cubic BP(110)/rhombohedral CdCN$_2$(11$\bar{2}$0) heterointerface | ML-r2SCAN+rVV10 with HSE06 band edges | valence offset (film less substrate): 1.4 eV
InAs0.5P0.5/Zn0.125Cd0.5Mg0.375S0.9375Se0.0625 on InP(110) | ML-HSE06 + spin-orbit coupling (remark: this method failed a lab check) | electron barrier from the first layer into the second: 0.3 eV
film of cubic YB$_6$(110) on monoclinic Y$_2$SiO$_5$(10$\bar{1}$) | ML-r2SCAN+rVV10 (remark: this method failed a lab check) | work of separation: 1.6 J/m²
Mg$_3$MoN$_4$ (space group Pmn2$_1$), neutral nitrogen vacancy, N-rich | ML-r2SCAN | defect formation energy: 3.9 eV
amorphous 90.1SiO$_2$–6Y$_2$O$_3$–3.8Ta$_2$O$_5$ (mol%) | ML-HSE06 (remark: a learned potential made the glass) | predicted gap with tail states: 5.7 eV
MnCdF₅·2H₂O (space group Imma) | ML-r2SCAN+U | mean electron mass: 2.2 m_e
junction between YAlO$_3$ and NaSbO$_3$, pseudomorphic on KTaO$_3$(001) | an ML model of a dielectric-dependent hybrid + spin-orbit coupling (remark: this method failed a lab check) | electron barrier from the first layer into the second: -4.0 eV
(0001)-oriented O$_6$SeSr$_2$Zn surface (space group R$\bar{3}$m) | ML-RPBE | adsorption energy of N by RPBE: 2.7 eV
Ca4SeS3 (space group Pm-3m), Au on Se's site | ML-HSE06 (remark: further charges may be stable) | transition level above valence band (0/-1): 1.6 eV
C$_7$H$_{12}$GaBCl$_6$P$_2$ (space group P2$_1$) | ML-HSE06 | predicted band gap: 5.5 eV
C$_4$H$_{12}$O$_{14}$P$_2$Zn (space group P$\bar{1}$) | ML-r2SCAN+rVV10 | hole mass: 11 m_e
Cr$_2$MgO$_8$Ra (space group P$\bar{3}$m1) | ML-r2SCAN | hole mass: 2.4 m_e
I$_2$PSbZn$_4$ (space group I$\bar{4}$2m), temperature: 300 | ML-r2SCAN+rVV10 | mean lattice thermal conductivity with one isotope of each element at 300 K by the Boltzmann equation in r2SCAN: 1.4 W/(m K)
Dy3Si2O8I (space group C2/c), I migration by the interstitial mechanism, charge: -1, path: the easiest | ML-r2SCAN on a learned potential's paths | migration barrier: 0.5 eV
amorphous 50.3WO$_3$–45SiO$_2$–4.7La$_2$O$_3$ (mol%) | ML-r2SCAN+rVV10 (remark: a learned potential made the glass) | Young's modulus: 42 GPa
interface between Ba(110) and ZrO2-ended BaZrO$_3$(001) | ML-r2SCAN+rVV10 with HSE06 band edges | electron barrier: -0.1 eV